Learned estimates of DFT results for materials that may not exist.

Q: What does ML-HSE06 hybrid DFT give for LiCo(PO4)F (No. 2)?
A: The estimated band gap is 2.79 eV.

Q: What does ML-HSE06 hybrid DFT give for Na3CePu2Te6 (C2/m)?
A: The estimated band gap is 1.93 eV.